A fitted model's guesses

With ML-HSE06 with spin–orbit coupling, we obtain for the junction between GaSb and Hg0.375Mg0.625Se0.8125Te0.1875, pseudomorphic on InAs(110) (remark: this method failed a lab check) a conduction band offset ΔEc (positive if lower in GaSb) of -0.50 eV.

With ML-DFT (r2SCAN), we obtain for the (331) surface of LiIrZn2 (Fm-3m) a work function φ of 3.88 eV.